Surrogate-model predictions

| Crystal | Symmetry | Case | Functional | Remark | Result |
|---|---|---|---|---|---|
| Hf0.5Zr0.5O2 in hafnia's polar orthorhombic form, with Hf and Zr in alternate (001) planes | - | Cd_Hf-Si_Zr pair | ML-HSE06 | shallow levels aren't counted | position of the +1/0 level above the VBM 0.87 eV |
| monoclinic HfO2 | P21/c | vacancy on the O sublattice as a nearest neighbour of the Ni interstitial | ML-predicted HSE06 | shallow levels aren't counted | transition level above valence band (+3/+2) 2.22 eV |
| theta-Al2O3 | - | substitutional Cd on the Al site and Sr occupying one Al site side by side | ML-predicted HSE06 | shallow levels aren't counted | 0/-1 charge-state transition energy above the VBM 1.22 eV |
| monoclinic ZrO2 | - | F on O's site next to W on Zr's site | ML-estimated HSE06 | shallow levels aren't counted | +3/+2 thermodynamic level (from VBM) 2.74 eV |
| rutile SnO2 | - | Ga_Sn-I_O pair | ML-HSE06 | shallow levels aren't counted | +2/+1 level, VBM-referenced 0.92 eV |
| α-quartz SiO2 | - | Sc on Si's site next to interstitial F | surrogate HSE06 | shallow levels aren't counted | thermodynamic charge transition level (+1/0) from the valence band 0.38 eV |
| 3C-SiC | - | Cd_C-O_Si complex | surrogate HSE06 | shallow levels aren't counted | -1/-2 thermodynamic level (from VBM) 2.2 eV |
| wurtzite AlN | - | single K interstitial immediately neighbouring substitutional Be on the Al site | ML-HSE06 | shallow levels aren't counted | transition level for +1/0 relative to the VBM 0.46 eV |
| SiGe, ordered as zinc blende (the real alloy is random) | - | V_Ge-Fe_i pair | ML-estimated HSE06 | shallow levels aren't counted | transition level above valence band (-1/-2) 0.7 eV |
| zinc-blende GaP | - | complex of As replacing a Ga atom and a C interstitial | ML-predicted HSE06 | shallow levels aren't counted | energy of the 0/-1 transition above the valence band top 1.88 eV |
| bixbyite In2O3 | - | S substituting for O in the first coordination shell of Al on the In sublattice | surrogate HSE06 | shallow levels aren't counted | ε(+4/+2) above the valence band maximum 1.01 eV |
| wurtzite GaN | - | complex of Re in place of one Ga atom and a Si atom occupying a Ga site | ML-predicted HSE06 | shallow levels aren't counted | ε(+4/+3) − E_V 0.2 eV |